Estimates, from a fitted model

ML-estimated band gap [eV]
Er(InSe2)3 is 1.18
EuH4V5Br2O4 is 1.50
K2V2Se7Mn is 0.98
InCu0.8Zn0.2PO5 is 3.11
KCdP is 1.05
Cs0.08Ba0.92WO4 is 4.78
Na2Si2Se5 is 2.93
Tm0.75Ce0.25H3 is 1.85
CoBrS is 1.73
InO is 1.75
PtSO is 1.20
Mn0.1SePb0.9 is 0.37
BaTi0.99Zr0.01O3 is 3.23
Rb2MgGe3Te8 is 1.00
SiTe6Ge is 0.75
Ga1.08In0.92S3 is 2.79
Mg2ZnGe2O5 is 3.63
BaKH3Pd (P63/mmc, #194) is 2.50
Ag6PS5I is 1.98
Ba8Ta3In3Fe4O26 is 2.26
Si0.0195Au0.0065Ge0.966Sn0.008 is 0.69
Bi13S17I3 is 1.13
Mg0.15Co0.85Ga2O4 is 3.48
Bi3Cl0.9F0.1O4 is 2.90